Calculated results with some random noise added

{"compound": "monoclinic HfO2", "space_group": "P21/c", "system": "complex of H at an interstitial site and a La dopant on a Hf site (H(i)–La(Hf))", "method": "approximate HSE06 hybrid DFT", "binding energy (positive if they attract) (Fermi level at mid-gap) [eV]": 0.71}
{"compound": "diamond cubic Si", "space_group": "Fd-3m", "system": "complex of C at an interstitial site and a substitutional As dopant (C(i)–As(Si))", "method": "approximate HSE06 hybrid DFT", "binding energy (positive if they attract) (Fermi level at the valence band's top) [eV]": -0.34}